Neural-network predictions for possibly hypothetical materials (not calculations).

ML-r2SCAN+rVV10 with HSE06 band edges run on SrMg₂Bi₂(101̄1) (P3̄m1) on CaMg₂As₂(101̄1) (P3̄m1), lattice match 2 finished: Ev(SrMg₂Bi₂) - Ev(CaMg₂As₂) = 0.87 eV
ML-r2SCAN+U and HSE06 run on Ni₂HfO₄ in Cmmm, orthorhombic finished: static dielectric constant = 14.6
ML-DFT-r2SCAN run on CsSnBi in Pnma, orthorhombic finished: static dielectric constant = 11.4
ML-DFT-r2SCAN run on TiNi in Cmmm, orthorhombic, neutral point defect V_Ni, under nickel-rich conditions finished: ΔEf = 1.92 eV
ML-DFT-r2SCAN run on MgIr₄Zn₈ in I4/mmm, tetragonal finished: bulk resistivity at room temperature = 15.8 μΩ·cm
ML-r2SCAN+rVV10 run on C5H3CuIN3S in P21/c finished: E_f = 0.10 eV per atom
an ML model of a calculation of effective masses (r2SCAN on HSE06's structure, without spin-orbit coupling) run on Cd2SnGeP4 in I-4 finished: direction-averaged hole mass = 0.43 m_e
ML-DD-RSH-CAM run on CdTe in F4̄3m, cubic, point defect I_Te (remark: further charges may be stable) finished: (+/0) charge transition level above the VBM = 1.97 eV